compound & space group & case & method & result \\
\hline
intermetallic Al3Fe4Rh2 & I41/amd, #141 & - & ML-r2SCAN meta-GGA & shear modulus 78 GPa \\
NaTh2Si6N11 & P4bm, #100 & - & ML-r²SCANh & formation energy -1.43 eV per atom \\
Ag2UO2(TeO4)2 (0 0 1) & C2/m, #12 & from the bulk band edges & ML-r2SCAN meta-GGA & ionization energy 6.17 eV \\
intermetallic Ba3Ag4In2 & C2/m, #12 & - & ML-r2SCAN meta-GGA & plasma frequency 2.83 eV \\
TaNiP & Pnma & (100) surface & ML-r2SCAN meta-GGA & work function 4.33 eV \\
La6Ge2RuS14 (0001) & P3, #143 & from the bulk band edges & ML-HSE06 hybrid DFT & ionization energy 5.22 eV \\
Bi12As6P4O39 & Cm, #8 & - & ML-HSE06 hybrid DFT & electronic permittivity 4.13 \\
Cs2NpI4Cl2 & C2/m, #12 & - & ML-r²SCAN+rVV10 & mean lattice thermal conductivity with one isotope of each element at 300 K by the Boltzmann equation in r2SCAN 0.34 W/(m K) \\